Estimated by a model fitted to DFT

Q: What does ML-estimated r2SCAN+rVV10 give for tetragonal Nb21S8(100) with a hexagonal TiSe(10-10) overlayer?
A: The work of separation is 1.94 J/m².

Task: estimate the ML-estimated r2SCAN+rVV10 result for cubic RbI(110) with a fcc Cu(110) overlayer (remark: this method failed a lab check: work of separation).
Answer: work of separation 0.48 J/m²

Q: What does ML-estimated r2SCAN+rVV10 give for Fm-3m ZrN(100) on Im-3m Mo(110)?
A: The work of separation is 3.36 J/m².

Q: What does ML-estimated r2SCAN+rVV10 give for rhombohedral NaInSe2(01-12) with a cubic SrHg(110) overlayer (remark: this method failed a lab check: work of separation)?
A: The work of separation is 1.14 J/m².

Q: What does ML-estimated r2SCAN+rVV10 give for tetragonal CuAl2(101) with a ZrSi2-type HfGe2(001) overlayer?
A: The work of separation is 2.05 J/m².

Task: estimate the ML-estimated r2SCAN+rVV10 result for P-3m1 TiS2(0001) on I41/amd YPO4(100).
Answer: work of separation 0.36 J/m²

Task: estimate the ML-estimated r2SCAN+rVV10 result for orthorhombic Sr3GeO(010) with a cubic ScS(100) overlayer (remark: this method failed a lab check: work of separation).
Answer: work of separation 0.86 J/m²

Task: estimate the ML-estimated r2SCAN+rVV10 result for cubic ScNiBi(110) with an orthorhombic SnS(100) overlayer.
Answer: work of separation 0.97 J/m²